Surrogate-model predictions

hexagonal V2AlC (10-10) on orthorhombic YGe (001) was studied in ML-r2SCAN+rVV10, where its work of interfacial separation equals 1.53 J m-2.
cubic Ir (110) on pyroxene-type BiGaO3 (010) was studied in ML-r2SCAN+rVV10 (remark: this method failed a lab check: work of separation), where its work of interfacial separation equals 0.96 J m-2.
orthorhombic PdSi (111) on orthorhombic Pt2Ge3 (100) was studied in ML-r2SCAN+rVV10, where its work of interfacial separation equals 2.84 J m-2.
CsCl-type TbZn (100) on FeB-type ZrGe (110) was studied in ML-r2SCAN+rVV10, where its work of interfacial separation equals 2.63 J m-2.
orthorhombic Ag2SO4 (001) on cubic ZnGa2O4 (111) was studied in ML-r2SCAN+rVV10, where its work of interfacial separation equals 1.59 J m-2.
Within ML-r2SCAN+rVV10, hexagonal WC (10-11) on fcc Cu (110) is found to have a work of interfacial separation of 3.42 J m-2.
tetragonal AgGaS2 (103) on hexagonal InGaO3 (0001) was studied in ML-r2SCAN+rVV10, where its work of interfacial separation equals 1.34 J m-2.
antiperovskite Ti3AlN (110) on perovskite CaSnO3 (010) was studied in ML-r2SCAN+rVV10 (remark: this method failed a lab check: work of separation), where its work of interfacial separation equals 4.63 J m-2.
Within ML-r2SCAN+rVV10, rutile IrO2 (100) on pyrite-type PdAs2 (100) is found to have a work of interfacial separation of 2.14 J m-2.
cubic LaMg (111) on cubic Rb2S (111) was studied in ML-r2SCAN+rVV10 (remark: this method failed a lab check: work of separation), where its work of interfacial separation equals 0.82 J m-2.
CsCl-type TbZn (110) on rhombohedral B6As (10-11) was studied in ML-r2SCAN+rVV10 (remark: this method failed a lab check: work of separation), where its work of interfacial separation equals 3.02 J m-2.
fcc Al (111) on tetragonal Ni2B (110) was studied in ML-r2SCAN+rVV10, where its work of interfacial separation equals 4.26 J m-2.
Within ML-r2SCAN+rVV10, Fm-3m Pt(111) on P213 CoSi(100) is found to have a work of interfacial separation of 3.84 J m-2.
Within ML-r2SCAN+rVV10, β-Ta2N (11-2-1) on tetragonal HfSiS (001) is found to have a work of interfacial separation of 1.63 J m-2.
monoclinic LuTaO4 (010) on rhombohedral Cs2O (0001) was studied in ML-r2SCAN+rVV10, where its work of interfacial separation equals 0.4 J m-2.
Within ML-r2SCAN+rVV10, anti-ThCr2Si2-type Gd2BiO2 (103) on trigonal Ag2F (10-10) is found to have a work of interfacial separation of 1.85 J m-2.
a Ce (111)/corundum-type Ga2O3 (0001) stack was studied in ML-r2SCAN+rVV10 (remark: this method failed a lab check: a work of adhesion's change between two substrates), where its work of separation (WoS) equals 2.48 J m-2.
Within ML-r2SCAN+rVV10, cubic LaCd (100) on fcc Th (100) is found to have a work of interfacial separation of 1.74 J m-2.
Within ML-r2SCAN+rVV10, R3m NiS(11-20) on Pmmn Ag3Sn(001) is found to have a work of interfacial separation of 1.09 J m-2.
hexagonal Cd (0001) on cubic YB12 (111) was studied in ML-r2SCAN+rVV10, where its work of interfacial separation equals 1.76 J m-2.
hexagonal NbSi2 (10-10) on cubic ZrC (100) was studied in ML-r2SCAN+rVV10, where its work of interfacial separation equals 2.6 J m-2.
P-6m2 NbN(10-10) on Ia-3 Ho2O3(110) was studied in ML-r2SCAN+rVV10 (remark: this method failed a lab check: work of separation), where its work of interfacial separation equals 1.41 J m-2.
tetragonal WSi2 (001) on orthorhombic SiSe2 (110) was studied in ML-r2SCAN+rVV10 (remark: this method failed a lab check: work of separation), where its work of interfacial separation equals 0.41 J m-2.
a Ni (001)/HfGeO4 (112) stack was studied in ML-r2SCAN+rVV10 (remark: this method failed a lab check: a work of adhesion's change between two substrates), where its work of separation (WoS) equals 2.19 J m-2.